Output of a DFT surrogate for known or invented materials (not calculations):

When monoclinic ZrMnCr11 (space group C2/m, #12) is calculated with ML-r²SCAN, the unscreened plasma frequency is 1.5 eV.
When hexagonal HoAsS (space group P63/mmc, #194) is calculated with ML-r²SCAN, the unscreened plasma frequency is 2.9 eV.
We ran ML-r²SCAN on monoclinic CrNi2B2 (space group C2/c, #15) and found that its unscreened plasma frequency is 2.5 eV.
We ran ML-r²SCAN on monoclinic Zr2Ni5Ge4Ir3 (space group C2/m, #12) and found that its unscreened plasma frequency is 2.6 eV.
When rhombohedral Lu2CuAl3 (space group R-3m, #166) is calculated with ML-r²SCAN, the unscreened plasma frequency is 5.0 eV.
We ran ML-r²SCAN on Ba2CaSnN (space group P21/m) and found that its unscreened plasma frequency is 1.9 eV.
When Y2NiAg3Si4 (space group C2/m) is calculated with ML-r²SCAN, the unscreened plasma frequency is 4.4 eV.
We ran ML-r²SCAN on Sc12Ni6In (space group C2) and found that its unscreened plasma frequency is 1.5 eV.
We ran ML-r²SCAN on tetragonal PdNi3As (space group P4/nmm, #129) and found that its unscreened plasma frequency is 3.9 eV.
When tetragonal La2NiGa4Sn2 (space group I4/mmm, #139) is calculated with ML-r²SCAN, the unscreened plasma frequency is 4.0 eV.
When tetragonal Sr2Zn3InBi4 (space group P-4m2, #115) is calculated with ML-r²SCAN, the unscreened plasma frequency is 4.7 eV.
We ran ML-r²SCAN on rhombohedral Sr2LiGa4Cu3Ni (space group R-3m, #166) and found that its unscreened plasma frequency is 4.8 eV.
We ran ML-r²SCAN on tetragonal PdCuAu2 (space group P4/mmm, #123) and found that its unscreened plasma frequency is 7.0 eV.
When orthorhombic RuSb2Au (space group Immm, #71) is calculated with ML-r2SCAN+rVV10, the unscreened plasma frequency is 4.2 eV.
We ran ML-r2SCAN+rVV10 on Y2Pd4RhBi3 (space group P-4m2) and found that its unscreened plasma frequency is 3.4 eV.
When ReRh2Pt2 (space group P-62m) is calculated with ML-r²SCAN, the unscreened plasma frequency is 4.6 eV.